Estimates, from a fitted model

compound | ML-estimated φ [eV]
O₂Ga [I4/mmm, no. 139] = 5.56
Ga₄Dy₅ [Pnma, no. 62] = 3.39
Sn2Ni = 4.57
Zr0.6Hf0.4C0.91 = 3.93
Sr0.2Eu0.8 = 2.55
IrSnS [P2₁/c, no. 14] = 4.85
Fe₀.₇₅Ti₀.₂₅ [Im3̄m, no. 229] = 4.29
H₆PdCNCl₃ = 5.18
BiSeCl = 5.16
PbCuSeF = 5.09
P₀.₉₈₈N₀.₀₁₂ = 4.35
Pr₀.₇₅Sr₀.₂₅B₅.₈₇ = 2.54
I₃Ge = 4.84
GeS₀.₉₄O₀.₀₆ = 5.30
LuPt = 3.38
Rb3W2S11 = 4.53
PbSn₁₅ [P1, no. 1] = 4.34
MnKRb₃I₃Br₃ = 3.81
GeCoO₂ [R3̄m, no. 166] = 5.07
LaO₆ = 5.10
Al₀.₈Hg₀.₅₅Sb₀.₄₅Te₀.₂ = 4.69
ordered Ga₀.₅Al₀.₅Sb = 4.76
ClTbTe = 4.63
Al3S4 = 5.36
La0.1Ca0.9B6 = 2.83
Nb0.7695Tb0.0405Se2 [P-3m1] = 5.30
ordered HgTe₀.₈₇₅Se₀.₁₂₅ = 4.94
Ti₄Sb₃ [Cmmm, no. 65] = 4.18
La₀.₅₂Sr₀.₄₈B₆ = 2.63
Hg₂Mn₃SeS₄ = 4.90
Rb2ZnC4N4 [P21/c] = 4.46
Y₀.₅Sr₀.₅B₆ = 3.17